Output of a DFT surrogate for known or invented materials (not simulated directly).

## (110)-oriented monoclinic Zr2BiN surface in P2/m
ML-r²SCAN results
surface energy: 0.8 J m⁻²

## a-SiYScOxNy (Si:Y:Sc = 82:10:8, O:N = 70:30)
ML-HSE06 results
remark: a learned potential made the glass
predicted Eg including tail states: 4.5 eV